Q: What does ML-r²SCAN give for the Vac_O[0] defect in HfTa2TeO10 (#1) (O-rich growth conditions)?
A: The defect formation energy is 2.0 eV.

Task: estimate the ML-r²SCAN result for a neutral B vacancy in BaAl(BO3)F2 (P-62c) (B-rich).
Answer: defect formation energy 10.6 eV

Q: What does ML-r2SCAN+U give for the Vac_O[0] defect in KFeMo2O8 (#15) (O-rich growth conditions)?
A: The defect formation energy is 3.8 eV.

Task: estimate the ML-r2SCAN+rVV10 result for the Vac_Te[0] defect in Ac3BiTe3 (#161) (Te-rich growth conditions).
Answer: defect formation energy 4.2 eV

Task: estimate the ML-r²SCAN result for a neutral Pd vacancy in HfMn2Pd8 (C2/m) (Pd-rich).
Answer: defect formation energy 1.5 eV

Q: What does ML-r²SCAN give for the Vac_La[0] defect in La5Zn17Pd12 (#186) (La-rich growth conditions)?
A: The defect formation energy is 3.2 eV.

Task: estimate the ML-r²SCAN result for the Vac_O[0] defect in C12H12N2OS (#4) (O-rich growth conditions).
Answer: defect formation energy 2.8 eV

Task: estimate the ML-r2SCAN+rVV10 result for the Vac_Te[0] defect in Tl2BaSnTe4 (#121) (Te-rich growth conditions).
Answer: defect formation energy 1.3 eV

Task: estimate the ML-r²SCAN result for the Vac_P[0] defect in Ca2AlCu4P4Pd3 (#59) (P-rich growth conditions).
Answer: defect formation energy 1.8 eV

Q: What does ML-r²SCAN give for the Vac_O[0] defect in CsGaSiO4 (#173) (O-rich growth conditions)?
A: The defect formation energy is 4.9 eV.

Task: estimate the ML-r²SCAN result for the Vac_Y[0] defect in Y6Zn5Ga (#65) (Y-rich growth conditions).
Answer: defect formation energy 2.2 eV

Task: estimate the ML-r²SCAN result for the Vac_O[0] defect in Cs2Sn(IO3)6 (#148) (O-rich growth conditions).
Answer: defect formation energy 1.5 eV